Within ML-r2SCAN, a (0001)-oriented trigonal Na2LiIrH6 surface (P-3m1) is found to have an ionization potential of 4.59 eV.

Within ML-r2SCAN, a (100)-oriented tetragonal SrAs2 surface (I4_122) is found to have an ionization potential of 3.64 eV.

a (0001)-oriented rhombohedral Ba2ZrTiS6 surface (R-3m) was studied in ML-r2SCAN+rVV10, where its ionization potential equals 4.60 eV.

Within ML-r2SCAN, a (102)-oriented monoclinic BiCuMgS3 surface (P2_1/m) is found to have an ionization potential of 4.22 eV.

Within ML-r2SCAN+rVV10, a (110)-oriented cubic Ag2S surface (Pn-3m) is found to have an ionization potential of 5.93 eV.

a (210)-oriented alpha-PbNi(SeO3)2 surface was studied in ML-r2SCAN+U+rVV10, where its ionization potential equals 6.41 eV.

Within ML-r2SCAN, a (100)-oriented monoclinic Nb2Co2WS2O17 surface (Pm) is found to have an ionization potential of 8.04 eV.

Within ML-r2SCAN, a (30-1)-oriented monoclinic C14H13NO4S surface (P2_1) is found to have an ionization potential of 5.71 eV.

Within ML-r2SCAN+rVV10, the (001) surface of AgHg2GaS4 (I-42m) is found to have an ionization potential of 5.71 eV.

Within ML-r2SCAN, a (010)-oriented monoclinic Mn3BiO6 surface (C2/c) is found to have an ionization potential of 4.87 eV.

a (001)-oriented tetragonal KCoVS4 surface (P4_2/mnm) was studied in ML-r2SCAN+rVV10, where its ionization potential equals 4.38 eV.

a (110)-oriented monoclinic AgMg2AlS4 surface (Cm) was studied in ML-r2SCAN+rVV10, where its ionization potential equals 5.81 eV.